Estimates for ideal, clean interfaces

ML-estimated r²SCAN+rVV10 run on Pnma Pt3Ge2(100) on I4/m Ti4O5(101) finished: work of separation = 3.9 J/m²
ML-estimated r²SCAN+rVV10 run on polonium (100)/strontium titanate (110) interface (remark: this method failed a lab check: work of separation) finished: work of separation = 0.5 J/m²
ML-estimated r²SCAN+rVV10 run on zirconium digermanide (010)/trivanadium silicide (100) interface finished: work of separation = 3.4 J/m²
ML-estimated r²SCAN+rVV10 run on NaHoS₂ (101̄4)/praseodymium oxychloride (001) interface finished: work of separation = 0.8 J/m²
ML-estimated r²SCAN+rVV10 run on iridium (100)/dihafnium silicide (211) interface finished: work of separation = 6.1 J/m²
ML-estimated r²SCAN+rVV10 run on VTc (110)/LaZn₅ (101̄0) interface finished: work of separation = 3.5 J/m²
ML-estimated r²SCAN+rVV10 run on Be(0001) on Sn-ended Ti2SnC(0001) (211 MAX structure) (remark: this method has passed no lab check, and failed one on pairs that react) finished: work of separation = 1.6 J/m²
ML-estimated r²SCAN+rVV10 run on CoPt (001)/Na₃OCl (110) interface (remark: this method failed a lab check: work of separation) finished: work of separation = 0.7 J/m²
ML-estimated r²SCAN+rVV10 run on lanthanum antimonide (100)/Ta₃Al₂C (100) interface finished: work of separation = 2.1 J/m²
ML-estimated r²SCAN+rVV10 run on Ta₃B₂ (100)/rubidium azide (100) interface (remark: this method failed a lab check: work of separation) finished: work of separation = 1.2 J/m²
ML-estimated r²SCAN+rVV10 run on I41md NbP(101) on P63/mmc Co(0001) finished: work of separation = 3.8 J/m²
ML-estimated r²SCAN+rVV10 run on tin (100)/C-ended antiperovskite-type Ti₃AlC (111) (remark: this method has passed no lab check, and failed one on pairs that react) finished: work of separation = 2.1 J/m²
ML-estimated r²SCAN+rVV10 run on SrMg₂N₂ (0001)/boron phosphide (111)B interface finished: work of separation = 2.9 J/m²
ML-estimated r²SCAN+rVV10 run on titanium aluminide (101)/Co₂MnSi (110) interface finished: work of separation = 4.1 J/m²
ML-estimated r²SCAN+rVV10 run on molybdenum (111)/arsenic trisulfide (010) interface (remark: this method failed a lab check: work of separation) finished: work of separation = 2.7 J/m²
ML-estimated r²SCAN+rVV10 run on tantalum monoboride (111)/V₆Si₅ (011) interface finished: work of separation = 4 J/m²